Values estimated by a neural network for materials that may not exist

Within ML-DFT-r2SCAN, monoclinic TiSi2Ag6S9 [C2] is found to have a lattice vibrational free energy at 1000 K of -406 meV atom⁻¹. Within ML-DFT-r2SCAN, La4AsP3O12 [R3m] is found to have a lattice vibrational free energy at 1000 K of -218 meV atom⁻¹. triclinic Nb2Mg2O7 [P-1] was studied in ML-DFT-r2SCAN, where its lattice vibrational free energy at 1000 K equals -197 meV atom⁻¹. rhombohedral Ta2O3 [R-3] was studied in ML-DFT-r2SCAN, where its lattice vibrational free energy at 1000 K equals -218 meV atom⁻¹.